Estimates, from a fitted model

For each compound: ML-estimated bandgap [eV]; ML-estimated volume per atom [Å³]; ML-estimated static dielectric constant
GaInO6Se | 3.86 11.50 11
In3S3Sr2 | 1.65 26.8 19
AlSeSn | 1.39 27.1 11
Mn3Na6O11V2 | 2.04 12.27 10
Sr3Lu0.2In0.8CrO6 (R-3c) | 2.84 13.83 13
Sr6Nd2Ti4O17 | 3.58 13.55 56
Al0.1Ga0.93As0.9P0.07 | 1.60 22.5 13
Ca0.06Sr1.94Sc2B4O11 (P-1) | 5.86 11.55 11
KNb3(BiO3)4 | 3.04 14.30 80
Ca1.2Sr1.8Sb2 | 1.50 35.8 15
Cs2Hg3O4 | 2.69 22.0 10
Tl2Te0.95Se0.05S3 | 1.60 27.6 32
Ba6H12O24Sn6 | 4.02 12.48 11
Cl2Cu2O3Te2 (I4/mmm) | 2.27 17.97 11
Ag4Ce3K3Te8 | 1.31 32.7 13
Sc0.8Ga0.2I3O9 | 4.22 14.86 13
ILi6PSe5 | 2.68 22.4 7.9
K0.973S0.03Te0.97 | 1.29 41.8 7.4
Fe1.5Ge3Ru0.5 | 0.27 14.24 45
YGaS3 (R-3m) | 2.80 23.0 12
CaLi2Se4Sn (I-42m) | 2.13 24.2 13
Ge3La4O6Se6 | 2.46 20.6 15
Sc0.7Ga0.3N | 2.28 11.28 37
In0.9Ga0.1P | 1.48 24.8 12